Ba2SrScCrMo4O18 [Pnma]; ML-HSEsol; predicted electronic band gap: 4.19 eV
Im-3m Li(110) on Fm-3m CoSi2(110); ML-r2SCAN+rVV10 (remark: this method failed a lab check); ideal work of separation: 2.41 J m-2